crystal; space group; system; functional; remark; result
Si solute in Ni at 650 K; -; -; ML-DFT (r2SCAN); -; segregation free energy at grain boundaries (ΔF_seg) -0.4 eV
monoclinic AlBaH4I; #12; -; ML-DFT (r2SCAN); -; B0 23 GPa
(100) monoclinic SnC6P2H18Br4 surface; #14; -; ML-DFT (r2SCAN); -; E_surf 0.0 J/m²
orthorhombic magnesium calcium oxide (MgCa2O3); #44; (100) surface, from the bulk band edges; ML-hybrid DFT (HSE06); -; E_vac − E_VBM 5.1 eV
La2Zr2O7(110)/WSe2(0001), coincidence cell 2; -; -; ML-r2SCAN+rVV10 with HSE06 band edges; -; valence band lineup (La2Zr2O7 measured from WSe2) -1.5 eV
HfTi3Ta; P-1; -; ML-DFT (r2SCAN); without LO-TO splitting; highest Γ-point phonon frequency 256 cm^-1
ErCuS2; Pnma; (101) surface; ML-r2SCAN+D4; 4f levels left out; E_vac − E_VBM 5.1 eV
NbTeSe4; C2/m; -; ML-DFT (r2SCAN); -; formation energy per atom -0.5 eV/atom